Machine-learning estimates, not calculations

## orthorhombic Nb2C(100)/hexagonal NdGa2(10-11)
surrogate r²SCAN+rVV10 results
work of separation: 3.09 J/m²

## tetragonal CoPt(001)/tetragonal Pd4S(100)
surrogate r²SCAN+rVV10 results
work of separation: 3.75 J/m²

## cubic CoAl(110)/TiSi2(001) (Cmcm)
surrogate r²SCAN+rVV10 results
work of separation: 3.3 J/m²

## tetragonal Zr3Te(100)/tetragonal Zr3Ge(100)
surrogate r²SCAN+rVV10 results
work of separation: 3.31 J/m²

## cubic Ge(100)/cubic KZnF3(110)
surrogate r²SCAN+rVV10 results
work of separation: 0.91 J/m²

## perovskite KMgH3(110)/tetragonal MgSiAs2(110)
surrogate r²SCAN+rVV10 results
work of separation: 0.87 J/m²

## P-3m1 Ti2O(0001) on P-3m1 Ba5Ta4O15(0001)
surrogate r²SCAN+rVV10 results
remark: this method failed a lab check: work of separation
work of separation: 1.9 J/m²

## tetragonal Mo3B2(110)/cubic ZrB12(110)
surrogate r²SCAN+rVV10 results
work of separation: 5.07 J/m²

## cubic ScB12(110)/monoclinic HfZrO4(001) [ferroelectric hafnia (100)]
surrogate r²SCAN+rVV10 results
remark: this method failed a lab check: work of separation
work of separation: 2.51 J/m²

## I4/mcm Zr2Ni(101) on P63mc AlN(10-10)
surrogate r²SCAN+rVV10 results
remark: this method failed a lab check: work of separation
work of separation: 3 J/m²

## hexagonal PdTe(10-10)/orthorhombic Sr2SnS4(100)
surrogate r²SCAN+rVV10 results
remark: this method failed a lab check: work of separation
work of separation: 0.36 J/m²

## cubic ScB12(100)/cubic Fe4N(100)
surrogate r²SCAN+rVV10 results
work of separation: 5.55 J/m²

## tetragonal CoPt(101)/zircon-type TaBO4(110)
surrogate r²SCAN+rVV10 results
remark: this method failed a lab check: work of separation
work of separation: 1.29 J/m²

## MAX-phase Ti2GaN(10-10)/orthorhombic CuTe(001)
surrogate r²SCAN+rVV10 results
work of separation: 0.78 J/m²

## Fd-3m MgCu2(100) on Fm-3m ZrN(100)
surrogate r²SCAN+rVV10 results
work of separation: 1.88 J/m²

## cubic ScS(100)/cubic InAs(110)
surrogate r²SCAN+rVV10 results
remark: this method failed a lab check: work of separation
work of separation: 0.74 J/m²